Estimates, from a fitted model

Columns: ML-estimated energy gap [electronvolts]; ML-estimated enthalpy of formation [eV/atom]
Y0.11In0.89N = 1.4 -0.28
CuS2O5 = 2.9 -1.2
MgAg2SiS4 = 3.3 -0.8
BaScAg0.08Cu0.92S3 = 2.1 -1.9
LuB66 = 1.0 -0.12
ZrZnS3 = 2.1 -1.5
LiGa0.28In0.72Te2 = 1.8 -0.70
NaFe0.53Ga0.47O2 = 2.8 -2.0
SrTi0.85V0.15O3 = 2.8 -3.4
La3Te(ClS2)3 = 2.4 -1.8
Cs2AgBiBr5.7I0.3 = 2.2 -1.2
Rb2Zn2O3 = 3.3 -1.6
Hg2Sb4Au10S13 = 1.7 -0.13
TaMg2N3 = 2.4 -1.3
GaSe0.95S0.05 = 2.1 -0.9
SnB4SbIO8 = 3.5 -2.1
GeAg2O3 = 2.0 -1.0
Rb2OsCl6 = 1.8 -1.5
AlHg2SbBr4 (Pbcn) = 2.3 -0.77
Ca3Gd2O5Cl2 = 5.6 -3.4
KScTe3O8 = 3.9 -1.8
Cd0.49Hg0.51Se = 0.70 -0.46
Pr4Si3S6O6 = 3.9 -2.7
Ba3Ta2O9 = 4.2 -3.3